Machine-learning estimates, not calculations

C15 PrPt<sub>2</sub>(110) on top of β-ThCl<sub>4</sub>(100) by ML-estimated r2SCAN+rVV10 (remark: this method failed a lab check: work of separation) → interface separation energy 0.91 J/m^2
NiAs-type rhodium monotelluride (10-11) on top of cubic silicon(111) by ML-estimated r2SCAN+rVV10 (remark: this method failed a lab check: work of separation) → interface separation energy 2.98 J/m^2
lead(111)/Al-terminated aluminum diboride (0001) by ML-estimated r2SCAN+rVV10 (remark: this method has passed no lab check, and failed one on pairs that react) → work of interfacial separation per unit area 1.03 J/m^2
cubic TmMg(110) on top of rhombohedral RbLuO<sub>2</sub>(10-14) by ML-estimated r2SCAN+rVV10 (remark: this method failed a lab check: work of separation) → interface separation energy 1.15 J/m^2
hexagonal chromium aluminum carbide (0001) on top of Co2Si-type dinickel germanide (100) by ML-estimated r2SCAN+rVV10 → interface separation energy 4.14 J/m^2
Im-3m Cr(100) on R-3 Ba2BiSbO6(10-14) by ML-estimated r2SCAN+rVV10 (remark: this method failed a lab check: work of separation) → interface separation energy 2.23 J/m^2
C2/m Nb2Se(001) on I-43d Bi4Si3O12(110) by ML-estimated r2SCAN+rVV10 (remark: this method failed a lab check: work of separation) → interface separation energy 0.83 J/m^2
orthorhombic copper germanium telluride (010) on top of lorándite TlAsS<sub>2</sub>(001) by ML-estimated r2SCAN+rVV10 (remark: this method failed a lab check: work of separation) → interface separation energy 0.33 J/m^2
delafossite PtCoO<sub>2</sub>(0001) on top of body-centered cubic tungsten(100) by ML-estimated r2SCAN+rVV10 → interface separation energy 7.06 J/m^2
hafnium(0001)/rutile-structured germanium dioxide (101) by ML-estimated r2SCAN+rVV10 (remark: this method failed a lab check: a work of adhesion's change between two substrates) → work of interfacial separation per unit area 6.54 J/m^2
orthorhombic Te<sub>2</sub>SO<sub>7</sub>(010) on top of rhombohedral Ba<sub>2</sub>PCl(10-14) by ML-estimated r2SCAN+rVV10 → interface separation energy 0.5 J/m^2
titanium aluminide (101)/yttrium orthosilicate (−111) by ML-estimated r2SCAN+rVV10 (remark: this method failed a lab check: a work of adhesion's change between two substrates) → work of interfacial separation per unit area 1.47 J/m^2
tetragonal barium orthoplumbate (112) on top of hexagonal aluminum nitride (10-10) by ML-estimated r2SCAN+rVV10 → interface separation energy 2.05 J/m^2
CrSi2-type niobium digermanide (0001) on top of cubic LaPd<sub>3</sub>(111) by ML-estimated r2SCAN+rVV10 → interface separation energy 2.65 J/m^2
cubic niobium carbide (100) on top of ζ-Fe2N-type ditungsten carbide (010) by ML-estimated r2SCAN+rVV10 → interface separation energy 3.62 J/m^2
trigonal Sb<sub>2</sub>Te(0001) on top of face-centered cubic rhodium(110) by ML-estimated r2SCAN+rVV10 → interface separation energy 2.87 J/m^2
B2 SmRh(110) on top of CuAu-type NbIr(100) by ML-estimated r2SCAN+rVV10 → interface separation energy 3.82 J/m^2
cubic vanadium nitride (100) on top of orthorhombic lanthanum yttrium oxide (100) by ML-estimated r2SCAN+rVV10 (remark: this method failed a lab check: work of separation) → interface separation energy 1.35 J/m^2
P6/mmm SrPd5(10-10) on I41/a SrMoO4(001) by ML-estimated r2SCAN+rVV10 (remark: this method failed a lab check: work of separation) → interface separation energy 0.88 J/m^2
Pm-3m TiRu(111) on Pnma TiSi(001) by ML-estimated r2SCAN+rVV10 → interface separation energy 3.8 J/m^2
I4/mmm ZrAl3(001) on Fm-3m Ac(100) by ML-estimated r2SCAN+rVV10 → interface separation energy 2.33 J/m^2
tetragonal tantalum dioxide (101) on top of face-centered cubic palladium(100) by ML-estimated r2SCAN+rVV10 → interface separation energy 2.98 J/m^2
hexagonal aluminum diboride (0001) on top of cubic sodium chloride (100) by ML-estimated r2SCAN+rVV10 (remark: this method failed a lab check: work of separation) → interface separation energy 0.31 J/m^2
titanium disilicide (010) [Cmcm] on top of orthorhombic YGe<sub>3</sub>(010) by ML-estimated r2SCAN+rVV10 → interface separation energy 2.91 J/m^2